Estimated by a model fitted to DFT

estimated HSE06 gives a Cu atom at an interstitial site beside Sr replacing a Hf atom in o-HfO2 (Pca21) (remark: shallow levels aren't counted) a transition level for +2/+1 relative to the VBM of 0.67 eV.
ML-predicted HSE06 predicts that the nearest-neighbour pair of an interstitial O atom and H at an interstitial site in wurtzite GaN (remark: shallow levels aren't counted) has an energy of the +1/-1 transition above the valence band top of 2.03 eV.